Surrogate-model predictions

Within surrogate r2SCAN+rVV10, tetragonal Ta2Ni(211) on hexagonal V2AlC(0001) is found to have a work of separation of 5.36 J/m2.